(Pb,W)O_x-inserted amorphous SiO₂/HfO₂ (inserted cations: 75% Pb, 25% W) was studied in ML-DFT-r2SCAN (remark: a learned potential made the glass; this method failed a lab check; the HfO2 is largely crystalline), where its threshold voltage shift ΔV_th equals -0.729 V.
amorphous SiO2/HfO2 with an oxide layer of 75% Li and 25% Ag was studied in ML-DFT-r2SCAN (remark: a learned potential made the glass; this method failed a lab check; the HfO2 is largely crystalline), where its threshold voltage shift ΔV_th equals -1.050 V.
(Dy,Tl)O_x-inserted amorphous SiO₂/HfO₂ (inserted cations: 50% Dy, 50% Tl) was studied in ML-DFT-r2SCAN (remark: a learned potential made the glass; this method failed a lab check; the HfO2 is largely crystalline), where its threshold voltage shift ΔV_th equals -0.795 V.
Within ML-DFT-r2SCAN, amorphous SiO2/HfO2 with an oxide layer of 75% Sn and 25% La (remark: a learned potential made the glass; this method failed a lab check; the HfO2 is largely crystalline) is found to have a threshold voltage shift ΔV_th of -0.196 V.
Within ML-DFT-r2SCAN, (La,Zr)O_x-inserted amorphous SiO₂/HfO₂ (inserted cations: 50% La, 50% Zr) (remark: a learned potential made the glass; this method failed a lab check; the HfO2 is largely crystalline) is found to have a threshold voltage shift ΔV_th of -0.400 V.
Within ML-DFT-r2SCAN, (Li,Ge)O_x-inserted amorphous SiO₂/HfO₂ (inserted cations: 75% Li, 25% Ge) (remark: a learned potential made the glass; this method failed a lab check; the HfO2 is largely crystalline) is found to have a threshold voltage shift ΔV_th of -0.713 V.
amorphous SiO2/HfO2 with an oxide layer of 50% P and 50% Nd was studied in ML-DFT-r2SCAN (remark: a learned potential made the glass; this method failed a lab check; the HfO2 is largely crystalline), where its threshold voltage shift ΔV_th equals -0.443 V.
Within ML-DFT-r2SCAN, (Te,V)O_x-inserted amorphous SiO₂/HfO₂ (inserted cations: 50% Te, 50% V) (remark: a learned potential made the glass; this method failed a lab check; the HfO2 is largely crystalline) is found to have a threshold voltage shift ΔV_th of -0.665 V.
(Al,Ho)O_x-inserted amorphous SiO₂/HfO₂ (inserted cations: 50% Al, 50% Ho) was studied in ML-DFT-r2SCAN (remark: a learned potential made the glass; this method failed a lab check; the HfO2 is largely crystalline), where its threshold voltage shift ΔV_th equals -0.152 V.
Within ML-DFT-r2SCAN, a-SiO₂/a-HfO₂ (oxide layer: 50% La + 50% Ra, 3.6×10¹⁴ cations/cm²) (remark: a learned potential made the glass; this method failed a lab check; the HfO2 is largely crystalline) is found to have a threshold voltage shift ΔV_th of -0.917 V.
(Ac,Te)O_x-inserted amorphous SiO₂/HfO₂ (inserted cations: 75% Ac, 25% Te) was studied in ML-DFT-r2SCAN (remark: a learned potential made the glass; this method failed a lab check; the HfO2 is largely crystalline), where its threshold voltage shift ΔV_th equals -0.653 V.
amorphous SiO2/HfO2 with an oxide layer of 50% Ge and 50% Sc was studied in ML-DFT-r2SCAN (remark: a learned potential made the glass; this method failed a lab check; the HfO2 is largely crystalline), where its threshold voltage shift ΔV_th equals -0.090 V.
Within ML-DFT-r2SCAN, (Po,Ca)O_x-inserted amorphous SiO₂/HfO₂ (inserted cations: 75% Po, 25% Ca) (remark: a learned potential made the glass; this method failed a lab check; the HfO2 is largely crystalline) is found to have a threshold voltage shift ΔV_th of -0.871 V.
(C,La)O_x-inserted amorphous SiO₂/HfO₂ (inserted cations: 75% C, 25% La) was studied in ML-DFT-r2SCAN (remark: a learned potential made the glass; this method failed a lab check; the HfO2 is largely crystalline), where its threshold voltage shift ΔV_th equals -0.660 V.
Within ML-DFT-r2SCAN, amorphous SiO2/HfO2 with an oxide layer of 75% Be and 25% Nd (remark: a learned potential made the glass; this method failed a lab check; the HfO2 is largely crystalline) is found to have a threshold voltage shift ΔV_th of -0.143 V.
(Ge,Ga)O_x-inserted amorphous SiO₂/HfO₂ (inserted cations: 75% Ge, 25% Ga) was studied in ML-DFT-r2SCAN (remark: a learned potential made the glass; this method failed a lab check; the HfO2 is largely crystalline), where its threshold voltage shift ΔV_th equals -0.006 V.
amorphous SiO2/HfO2 with an oxide layer of 75% Gd and 25% Ra was studied in ML-DFT-r2SCAN (remark: a learned potential made the glass; this method failed a lab check; the HfO2 is largely crystalline), where its threshold voltage shift ΔV_th equals -0.667 V.
Within ML-DFT-r2SCAN, amorphous SiO2/HfO2 with an oxide layer of 50% Be and 50% Ho, at 10.9×10¹⁴ cations/cm² (remark: a learned potential made the glass; this method failed a lab check; the HfO2 is largely crystalline) is found to have a threshold voltage shift ΔV_th of -0.183 V.
(Ba,Cs)O_x-inserted amorphous SiO₂/HfO₂ (inserted cations: 50% Ba, 50% Cs) was studied in ML-DFT-r2SCAN (remark: a learned potential made the glass; this method failed a lab check; the HfO2 is largely crystalline), where its threshold voltage shift ΔV_th equals -1.845 V.
(Ce,In)O_x-inserted amorphous SiO₂/HfO₂ (inserted cations: 50% Ce, 50% In) was studied in ML-DFT-r2SCAN (remark: a learned potential made the glass; this method failed a lab check; the HfO2 is largely crystalline), where its threshold voltage shift ΔV_th equals -0.341 V.
(Li,Sb)O_x-inserted amorphous SiO₂/HfO₂ (inserted cations: 50% Li, 50% Sb) was studied in ML-DFT-r2SCAN (remark: a learned potential made the glass; this method failed a lab check; the HfO2 is largely crystalline), where its threshold voltage shift ΔV_th equals -0.615 V.
Within ML-DFT-r2SCAN, amorphous SiO2/HfO2 with an oxide layer of 75% Ga and 25% B (remark: a learned potential made the glass; this method failed a lab check; the HfO2 is largely crystalline) is found to have a threshold voltage shift ΔV_th of 0.097 V.
amorphous SiO2/HfO2 with an oxide layer of 50% Eu and 50% Ho was studied in ML-DFT-r2SCAN (remark: a learned potential made the glass; this method failed a lab check; the HfO2 is largely crystalline), where its threshold voltage shift ΔV_th equals -0.395 V.
(C,Y)O_x-inserted amorphous SiO₂/HfO₂ (inserted cations: 75% C, 25% Y) was studied in ML-DFT-r2SCAN (remark: a learned potential made the glass; this method failed a lab check; the HfO2 is largely crystalline), where its threshold voltage shift ΔV_th equals -0.505 V.
Within ML-DFT-r2SCAN, (B,Mo)O_x-inserted amorphous SiO₂/HfO₂ (inserted cations: 75% B, 25% Mo) (remark: a learned potential made the glass; this method failed a lab check; the HfO2 is largely crystalline) is found to have a threshold voltage shift ΔV_th of -0.197 V.
(Na,V)O_x-inserted amorphous SiO₂/HfO₂ (inserted cations: 75% Na, 25% V) was studied in ML-DFT-r2SCAN (remark: a learned potential made the glass; this method failed a lab check; the HfO2 is largely crystalline), where its threshold voltage shift ΔV_th equals -1.340 V.
(Ba,U)O_x-inserted amorphous SiO₂/HfO₂ (inserted cations: 50% Ba, 50% U) was studied in ML-DFT-r2SCAN (remark: a learned potential made the glass; this method failed a lab check; the HfO2 is largely crystalline), where its threshold voltage shift ΔV_th equals -0.599 V.
(In,Te)O_x-inserted amorphous SiO₂/HfO₂ (inserted cations: 50% In, 50% Te) was studied in ML-DFT-r2SCAN (remark: a learned potential made the glass; this method failed a lab check; the HfO2 is largely crystalline), where its threshold voltage shift ΔV_th equals -0.430 V.
Within ML-DFT-r2SCAN, (Tb,Ti)O_x-inserted amorphous SiO₂/HfO₂ (inserted cations: 50% Tb, 50% Ti) (remark: a learned potential made the glass; this method failed a lab check; the HfO2 is largely crystalline) is found to have a threshold voltage shift ΔV_th of -0.205 V.
Within ML-DFT-r2SCAN, amorphous SiO2/HfO2 with an oxide layer of 75% C and 25% Sc (remark: a learned potential made the glass; this method failed a lab check; the HfO2 is largely crystalline) is found to have a threshold voltage shift ΔV_th of -0.460 V.
Within ML-DFT-r2SCAN, amorphous SiO2/HfO2 with an oxide layer of 75% Be and 25% Lu (remark: a learned potential made the glass; this method failed a lab check; the HfO2 is largely crystalline) is found to have a threshold voltage shift ΔV_th of -0.034 V.
(Tm,Te)O_x-inserted amorphous SiO₂/HfO₂ (inserted cations: 75% Tm, 25% Te) was studied in ML-DFT-r2SCAN (remark: a learned potential made the glass; this method failed a lab check; the HfO2 is largely crystalline), where its threshold voltage shift ΔV_th equals -0.340 V.